* trigonal Rh2AuZn6 (space group P-3m1, no. 164): ML-DFT-r2SCAN interconnect figure of merit ρλ 11 ×10⁻¹⁶ Ω m²